Estimates from a network trained on simulations for materials that may not exist (not simulated directly).

| formula | space group | system | functional | remark | result |
|---|---|---|---|---|---|
| Sr3P4O13 | #2 | - | ML-r²SCAN | - | hole mass 16.1 m_e |
| Nb2PdSe4S2 | #160 | - | ML-r2SCAN+rVV10 | - | plasma frequency 1.74 eV |
| CePdSbO6 | #163 | - | ML-HSE | - | estimated band gap 2.30 eV |
| Ce3AlN | Pm-3m | - | ML-r2SCAN, quasi-harmonic to first order | - | mean linear thermal expansion at 300 K by r2SCAN 8.6 10⁻⁶/K |
| GaCrO3 | #62 | (100) face, from the bulk band edges | ML-HSE | - | ionization energy 7.39 eV |
| La2TbTiO6 | #11 | - | ML-r2SCAN+U | 4f levels left out | estimated band gap 1.56 eV |
| In7AlSb8 | #216 | tellurium substitutional on antimony | an ML model of the study of a defect (r2SCAN+rVV10, against HSE06's band edges) | further charges may be stable | defect's formation energy in mid-gap, under the growth that favours it 0.16 eV |
| Sc6Fe17Ga6Sb | Fm-3m | - | ML-r²SCAN | - | formation energy -0.22 eV per atom |
| Sr2TeF2 | I4/mmm | Co on Te's site, in the growth that favours it most | ML-r2SCAN with HSE06 band edges | further charges may be stable | formation energy with Fermi level in mid gap 1.88 eV |
| NbN2 | #14 | - | ML-r2SCAN, quasi-harmonic to first order | - | mean linear thermal expansion at 300 K by r2SCAN 4.7 10⁻⁶/K |
| La3TaO7 | #63 | - | ML-r²SCAN | - | estimated band gap 4.05 eV |
| zinc-blende AlSb(110)/cubic CaS(100) stack | - | - | ML-r2SCAN+rVV10 | this method failed a lab check | work of separation 0.32 J/m² |
| amorphous Ni52P13Si35 | - | - | ML-r²SCAN | a learned potential made the glass; the modulus is about 15% above a fully relaxed glass's | Young's modulus 143 GPa |
| Nb5Si3/4H-SiC(000-1) Schottky contact | - | - | ML-r²SCAN | - | interface energy 2.45 J/m² |
| NdRh2Pd4AlB | P4mm | (112) surface | ML-r²SCAN | - | surface energy 1.75 J/m² |
| non-crystalline Si0.39Y0.36Ta0.25O1.367N0.385 | - | - | an ML model of a learned potential | - | density 5.16 g/cm³ |
| 1L Sb2Te3 contacted by CuZn(110) | - | - | ML-r2SCAN+rVV10 | - | unrelaxed work of separation 0.82 J/m² |
| Cs2Hg3Te4 | #72 | - | ML-r2SCAN+rVV10 | - | hole mass 1.06 m_e |
| Cr6O13 | #2 | - | ML-HSE | - | estimated band gap 1.16 eV |
| non-crystalline As12Ge21Se67 | - | - | ML-r2SCAN+D3 | a learned potential made the glass | estimated gap without tail states 1.77 eV |
| amorphous Ti36Ge32Ta32 oxide | - | - | ML-r2SCAN+rVV10 | a learned potential made the glass | formation energy -2.70 eV/atom |
| P63/mcm Ti5Si3(10-10) on F-43m CuI(110) | - | - | ML-r2SCAN+rVV10 with HSE06 band edges | this method failed a lab check | electron barrier 1.13 eV |
| tantalum in aluminum at 500 K | - | - | ML-r²SCAN | - | free energy of segregation to grain boundaries -0.32 eV |
| C16H15IN2 | #2 | - | ML-r2SCAN+rVV10 | - | electron effective mass 5.9 electron masses |
| Ti | P63/mmc | dilute S solute | ML-r²SCAN | - | heat of solution from its element -1.33 eV |
| Na6Bi7B6S14 | C2/m | N on S's site, in the growth that favours it most | ML-r2SCAN with HSE06 band edges | further charges may be stable | formation energy with Fermi level in mid gap 2.26 eV |
| orthorhombic Sr2PdO3(001)/hexagonal MgTe(11-20) stack | - | - | ML-r2SCAN+rVV10 | this method failed a lab check | work of separation 0.67 J/m² |
| ZnAl3ON3 | #1 | - | ML-r²SCAN | - | electronic permittivity by r2SCAN 4.22 |
| Ga0.25Al0.75As–In0.4375Al0.1875Ga0.375As heterointerface, (110) orientation, at the in-plane lattice constant of InP | - | - | ML-HSE06 + spin-orbit coupling | this method failed a lab check | electron barrier from the first layer into the second -0.52 eV |
| Hg2I3Br | #8 | - | ML-r2SCAN+rVV10 | - | electron effective mass 0.44 electron masses |
| KNbO3–Pb0.5Sr0.5TiO3 heterointerface, (001) orientation, at the in-plane lattice constant of BaSn0.5Ge0.5O3 | - | - | an ML model of a dielectric-dependent hybrid + spin-orbit coupling | this method failed a lab check | hole barrier from the first layer into the second -0.76 eV |
| non-crystalline Sn28Se72 | - | - | ML-r2SCAN+D3 | a learned potential made the glass | formation energy -0.21 eV/atom |